# Predictions of a model fitted to DFT for known or invented materials

ML-r²SCAN gives Ca2Zn3Ga4Cu4Au4 [I4/mmm] a reflectance (dip in reflectance) of 56.7 %.

ML-r²SCAN predicts that Ti2Ir3Ga2 [R-3m] has a reflectance (dip in reflectance) of 44.7 %.

ML-r²SCAN predicts that SrZrAs2 [R-3m] has a reflectance (dip in reflectance) of 26.9 %.

ML-r²SCAN gives Ta12CuGe2Pd2AuC6 [Pmmm] a reflectance (dip in reflectance) of 44.8 %.

ML-r²SCAN gives Hf2Sn [I4/mmm] a reflectance (dip in reflectance) of 45.9 %.

ML-r²SCAN predicts that BeIrP2 [Amm2] has a reflectance (dip in reflectance) of 33.1 %.

ML-r²SCAN predicts that Nb3AlN8 [P6/mmm] has a reflectance (dip in reflectance) of 30.7 %.

ML-r²SCAN gives SrGaAl3 [I4mm] a reflectance (dip in reflectance) of 55.0 %.